Properties predicted by machine learning for real and hypothetical materials.

[ML-DFT (r2SCAN)] Sr₅Si₃/ZnO(0001) metal-semiconductor junction: specific interface energy γi = -1.98 J/m2
[ML-DFT (r2SCAN)] FeB₄/H-terminated diamond(001) metal-semiconductor junction: specific interface energy γi = 2.67 J/m2
[ML-DFT (r2SCAN)] RhPb2 on InGaAs2(001): specific interface energy γi = 0.54 J/m2
[ML-DFT (r2SCAN)] C₄₉-TiSi₂/H-terminated diamond(110) metal-semiconductor junction: specific interface energy γi = 0.71 J/m2
[ML-DFT (r2SCAN)] Nb₄N₅/ZnO(10-10) metal-semiconductor junction: specific interface energy γi = 0.38 J/m2
[ML-DFT (r2SCAN)] LaPd₅/Cd₂SeTe(001) metal-semiconductor junction: specific interface energy γi = -0.28 J/m2
[ML-DFT (r2SCAN)] YSi/CdS(000-1) metal-semiconductor junction: specific interface energy γi = -1.79 J/m2
[ML-DFT (r2SCAN)] RuO₂/BAs(001) metal-semiconductor junction: specific interface energy γi = -2.46 J/m2
[ML-DFT (r2SCAN)] TaRu/InP(001) metal-semiconductor junction: specific interface energy γi = 0.24 J/m2
[ML-DFT (r2SCAN)] Sc₅Pb₃/SiGe(110) metal-semiconductor junction: specific interface energy γi = -0.36 J/m2
[ML-DFT (r2SCAN)] HfC/AlN(0001) metal-semiconductor junction: specific interface energy γi = 1.73 J/m2
[ML-DFT (r2SCAN)] Cr₃Si/GaAs(110) metal-semiconductor junction: specific interface energy γi = 2.12 J/m2
[ML-DFT (r2SCAN)] Ti₂Cu₃/CdS(0001) metal-semiconductor junction: specific interface energy γi = -0.99 J/m2
[ML-DFT (r2SCAN)] ScPd₂Ga/Si(001) metal-semiconductor junction, with La segregated at the interface: specific interface energy γi = 0.17 J/m2
[ML-DFT (r2SCAN)] VZn₃/BP(001) metal-semiconductor junction: specific interface energy γi = 1.27 J/m2
[ML-DFT (r2SCAN)] TiSi₂/β-Ga₂O₃(100) metal-semiconductor junction: specific interface energy γi = -1.35 J/m2
[ML-DFT (r2SCAN)] Co2Si on InP(110): specific interface energy γi = 1.37 J/m2
[ML-DFT (r2SCAN)] Mo₃Ge/diamond(001) metal-semiconductor junction: specific interface energy γi = 4.27 J/m2
[ML-DFT (r2SCAN)] LaRu₂/β-Ga₂O₃(100) metal-semiconductor junction: specific interface energy γi = -3.15 J/m2
[ML-DFT (r2SCAN)] Zr₃In/AlGaSb₂(001) metal-semiconductor junction: specific interface energy γi = 0.04 J/m2
[ML-DFT (r2SCAN)] TiP/diamond(110) metal-semiconductor junction: specific interface energy γi = 3.93 J/m2
[ML-DFT (r2SCAN)] HfNi₂Ga/ZnSe(110) metal-semiconductor junction: specific interface energy γi = 0.41 J/m2
[ML-DFT (r2SCAN)] Ti₃AlC₂/InAs(001) metal-semiconductor junction: specific interface energy γi = -0.88 J/m2
[ML-DFT (r2SCAN)] Gd/InGaAs₂(001) metal-semiconductor junction: specific interface energy γi = -3.67 J/m2